Estimates, from a fitted model

Columns: ML-estimated band gap [eV]; ML-estimated volume per atom [Å³]; ML-estimated bulk modulus [gigapascals]; ML-estimated Debye characteristic temperature [K]
CuAl0.64Ga0.36Te2 | 1.63, 27.0, 52, 229
Ge0.2Sn0.8Sc2Te4 | 0.43, 29.5, 42.2, 209
CeO2N0.004Cl0.0002 | 3.27, 13.24, 209, 455
RbInO2 | 3.63, 15.44, 97, 358
Sb0.4Sm1.6S3 | 2.07, 22.9, 68, 276
Ga2HgS6Sn | 2.52, 23.5, 34.8, 228
Rb2SrSnS4 | 3.18, 29.4, 22.7, 194
La1.99Eu0.01O2Se | 3.75, 20.4, 95, 328
orthorhombic Cu3P2PbS8Cl2 (No. 72) | 2.03, 21.5, 41.2, 241
NaHf2Se6 | 1.07, 24.5, 36.7, 184
LiCe0.5Lu0.5O2 | 3.22, 12.47, 108, 416
Cu2Cd0.85Mg0.15SiS4 | 2.63, 19.28, 85, 311
Ti0.15V2.85O5 | 0.46, 10.08, 200, 610
orthorhombic K2Gd2As2O9 (No. 62) | 5.05, 15.34, 69, 355
YSb(NI)2 | 2.00, 27.0, 31.4, 178
WS0.84Se1.16 | 1.79, 19.20, 55, 241